These calculated values have been blurred a little, so none is exact

Crystal & Case & Theory & Remark & Binding energy of the complex (positive means attraction) for Be_Si^{-} + F_i^{+} ⇌ (Be_Si-F_i)^{0} [eV] \\
\hline
4H-silicon carbide & Be substituting for Si complexed with the F interstitial & approximate hybrid DFT (HSE06) & Be_Si–F_i can rearrange into a lower defect & 2.81 \\